Estimated by a model fitted to DFT

{"compound": "alpha-Al2O3", "space_group": "R-3c, No. 167", "system": "magnesium-iron pair (Mg_Al–Fe_i)", "method": "ML-estimated HSE06", "remark": "shallow levels aren't counted", "(0/−1) charge transition level above the VBM [eV]": 5.49}